Formula; Space group; System; Theory; Remark; Result
ZnBe3MoN4; R3m; C on N's site; an ML model of the study of a defect (r²SCAN+rVV10, against HSE06's band edges); further charges may be stable; mid-gap defect formation energy in the most favourable chemical-potential limit 0.4 eV
tetragonal ordered AlSb0.5As0.5; I-42d; point defect In_Al; an ML model of the study of a defect (r²SCAN+rVV10, against HSE06's band edges); further charges may be stable; mid-gap defect formation energy in the most favourable chemical-potential limit 0.1 eV
Mg2ZnTe3; Cc; Al on Mg's site; an ML model of the study of a defect (r²SCAN, against HSE06's band edges, with one trapped carrier's self-interaction removed); further charges may be stable; mid-gap defect formation energy in the most favourable chemical-potential limit 0.1 eV
triclinic Au2CuPS4; P1; point defect Vac_Au, growth conditions giving the lowest defect formation energy; ML-r²SCAN+rVV10 with HSE06 band edges; further charges may be stable; formation energy for EF in the middle of the band gap -0.2 eV
orthorhombic AlCuSeS; I2_12_12_1; point defect N_S, growth conditions giving the lowest defect formation energy; ML-r²SCAN with HSE06 band edges; further charges may be stable; formation energy for EF in the middle of the band gap 1.5 eV
orthorhombic Bi2TeO6; Pca2_1; point defect N_O, growth conditions giving the lowest defect formation energy; ML-r²SCAN with HSE06 band edges; further charges may be stable; formation energy for EF in the middle of the band gap 3.9 eV
tetragonal Cd4K4C4S9O3F4; P-42_1c; point defect Cd_C, growth conditions giving the lowest defect formation energy; ML-r²SCAN with HSE06 band edges; further charges may be stable; formation energy for EF in the middle of the band gap 2.2 eV
rhombohedral germanium selenide (GeSe); R3m; point defect Se_Ge, growth conditions giving the lowest defect formation energy; ML-r²SCAN+rVV10 with HSE06 band edges; further charges may be stable; formation energy for EF in the middle of the band gap 1.0 eV
rhombohedral GaYO3; R-3c; point defect Ga_Y, growth conditions giving the lowest defect formation energy; ML-r²SCAN with HSE06 band edges; further charges may be stable; formation energy for EF in the middle of the band gap 1.4 eV
Zn3O(SO4)2; P21/m; Al on Zn's site, in the growth that favours it most; ML-r²SCAN with HSE06 band edges; further charges may be stable; formation energy for EF in the middle of the band gap 0.5 eV
trigonal strontium boroarsenate (SrBAsO5); P3_1; point defect Co_B; an ML model of the study of a defect (r²SCAN, against HSE06's band edges); further charges may be stable; mid-gap defect formation energy in the most favourable chemical-potential limit 0.7 eV
cubic ordered Cd0.25Zn0.75Se; P-43m; point defect Zn_Cd, growth conditions giving the lowest defect formation energy; ML-r²SCAN with HSE06 band edges; further charges may be stable; formation energy for EF in the middle of the band gap -0.1 eV
LuPO4; I41/a; interstitial P, in the growth that favours it most; ML-r²SCAN with HSE06 band edges; further charges may be stable; formation energy for EF in the middle of the band gap 6.9 eV
monoclinic calcium metavanadate (CaV2O6); C2/m; point defect Si_V, growth conditions giving the lowest defect formation energy; ML-r²SCAN with HSE06 band edges; further charges may be stable; formation energy for EF in the middle of the band gap 2.3 eV
cubic ordered Ga0.75In0.25P; P-43m; point defect W_Ga; an ML model of the study of a defect (r²SCAN, against HSE06's band edges); further charges may be stable; mid-gap defect formation energy in the most favourable chemical-potential limit 3.0 eV
orthorhombic CaMgO2; Pnma; point defect Mg_Ca, growth conditions giving the lowest defect formation energy; ML-r²SCAN with HSE06 band edges; further charges may be stable; formation energy for EF in the middle of the band gap 0.7 eV